Surrogate-model predictions

Si-I, substitutional Ag on the Si site paired with one B atom in place of a host Si atom at nearest-neighbour distance by ML-estimated HSE06 → binding energy of the complex formed via Ag_Si(+1) + B_Si(-1) → Ag_Si–B_Si(0) 0.64 eV
beta-Si3N4, Sn_Si-Ti_Si pair by ML-predicted HSE06 → binding energy of the pair in charge state -2 0.45 eV
LiTaO3 in R3c, Re migration by the interstitial mechanism, rhombohedral, charge 0 by surrogate r2SCAN → migration barrier 1.59 eV
monoclinic ZrO2 in P21/c, substitutional S on the O sublattice beside Al replacing a Zr atom by ML-predicted HSE06 → fixed-charge binding energy for Al_Zr(-1) + S_O(+2) → Al_Zr–S_O(+1) 1.95 eV
α-quartz SiO2, complex of Al replacing a Si atom and Ca on the Si site by surrogate HSE06 (remark: shallow levels aren't counted) → location of ε(-1/-2) above the valence band edge 3.52 eV
InGaZnO4 in P2/m, substitutional W on the Zn sublattice beside N substituting for O, an ordered alloy by estimated HSE06 (remark: shallow levels aren't counted) → ε(+3/+2) above the valence band maximum 2.1 eV
wurtzite AlN, substitutional As on the N sublattice next to Y on the Al site by ML-predicted HSE06 (remark: shallow levels aren't counted) → position of the +1/0 level above the VBM 1.59 eV
rutile GeO2, interstitial Ga in charge state +3 by ML-r2SCAN → kinetic barrier to long-range diffusion 0.33 eV
HfZrO4 in Pc, Sr on Zr's site next to a vacancy of O, an ordered alloy by ML-HSE06 → binding energy for Sr_Zr(-2) + v_O(0) → Sr_Zr–v_O(-2) 0.35 eV
wurtzite GaN, Mg on Ga's site next to a vacancy of Ga by surrogate HSE06 (remark: shallow levels aren't counted) → location of ε(-1/-2) above the valence band edge 1.76 eV
BAs, diffusing Mn interstitials [+1], zinc-blende by ML-predicted r2SCAN → kinetic barrier to long-range diffusion 1.85 eV
SiC in F-43m, As_C–V_C pair carrying total charge 0, 3C by surrogate HSE06 → migration barrier 4.46 eV
monoclinic HfO2, In on Hf's site next to Na on Hf's site by ML-HSE06 (remark: shallow levels aren't counted) → charge transition level (-1/-2) below the conduction band minimum 4.47 eV
hexagonal La2O3 in P-3m1, Sb substituting for La as a nearest neighbour of one H atom in an interstitial position by ML-predicted HSE06 → binding energy for Sb_La(-2) + H_i(-1) → Sb_La–H_i(-3) 0.3 eV
AlAs in F-43m, interstitial boron diffusion, zinc-blende, charge +3 by ML-estimated r2SCAN → migration barrier 0.89 eV
Si2N2O in Cmc21, complex of a C atom occupying a N site and S in place of one N atom by ML-HSE06 → binding energy (positive if they attract) (C_N(-1) + S_N(-1) → C_N–S_N(-2)) -0.36 eV
zinc-blende CdTe, Ag_Cd-K_Cd pair by ML-estimated HSE06 → energy gain upon Ag_Cd(0) + K_Cd(-1) → Ag_Cd–K_Cd(-1) 0.11 eV
α-SnO in P4/nmm, Mg_Sn substitutional defect adjacent to the F_i defect by estimated HSE06 → binding energy (positive if they attract) (Fermi level at mid-gap) 0.56 eV
cubic Y2O3 in Ia-3, substitutional N on the O sublattice beside substitutional K on the Y sublattice by ML-predicted HSE06 → binding energy (positive if they attract) (K_Y(-1) + N_O(+4) → K_Y–N_O(+3)) 2.85 eV
zinc-blende GaAs, nearest-neighbour configuration of a single O atom replacing As and a single Co interstitial by ML-HSE06 → binding energy of the complex formed via O_As(-1) + Co_i(+1) → O_As–Co_i(0) 0.96 eV
fluorite CaF2, Al on Ca's site next to Te on F's site by ML-HSE06 → reaction energy gain for Al_Ca(+1) + Te_F(0) → Al_Ca–Te_F(+1) 1.43 eV
beta-Ga2O3 in C2/m, complex formed by the sodium interstitial and the vanadium interstitial by ML-predicted DFT-HSE06 → complex binding energy (positive means attraction) for Na_i• + vanadium_i× ⇌ (Na_i–vanadium_i)• 0.23 eV
zinc-blende ZnSe, Zn vacancy beside Ga on the Zn site by ML-estimated HSE06 → binding energy (Fermi level at mid-gap) 0.88 eV
hexagonal BN, Lu on B's site next to interstitial N by ML-HSE06 (remark: shallow levels aren't counted) → -1/-2 level, VBM-referenced 4.63 eV
zinc-blende GaP, complex of the C_P substitutional defect and the N-on-P substitution at nearest-neighbour separation by surrogate HSE06 → E_B (neutral) -0.04 eV
α-Al2O3 in R-3c, one Ni atom in an interstitial position paired with the Be_i defect at nearest-neighbour distance by surrogate HSE06 (remark: shallow levels aren't counted) → (+3/+2) level measured from the valence band maximum 3.18 eV
TiC, Hf_Ti–V_Ti pair, rock-salt by ML-r2SCAN → rate-limiting migration barrier 5.26 eV
cubic Sc2O3 in Ia-3, nearest-neighbour pair of a vacancy on the Sc sublattice and K at a site normally held by Sc by estimated HSE06 (remark: shallow levels aren't counted) → -3/-5 level below the conduction band minimum 2.97 eV
ZnTe in F-43m, nearest-neighbor pair of titanium on the zinc site and aluminum replacing a zinc atom by surrogate HSE06 → binding energy (positive if they attract) (between neutral defects) 0.48 eV
ZnO in P63mc, Cr atom at an interstitial site in the 0 charge state, wurtzite by surrogate r2SCAN → hopping barrier for long-range diffusion 1.06 eV
ceria (CeO2), nearest-neighbor pair of interstitial Cu and Na in place of one Ce atom by ML-HSE06 → complex binding energy, Na_Ce(-2) + Cu_i(+2) → Na_Ce–Cu_i(0) 1.76 eV
diamond-cubic Ge in Fd-3m, interstitial Cl adjacent to C on the Ge sublattice by surrogate HSE06 → binding energy (positive if they attract) (C_Ge(0) + Cl_i(0) → C_Ge–Cl_i(0)) 0.55 eV